Calculated results with some random noise added

approximate HSE06 predicts that the nearest-neighbour pair of B on the Si sublattice and a single Cl atom replacing C in 4H-SiC has a charge-neutral pair binding energy of 4.64 eV.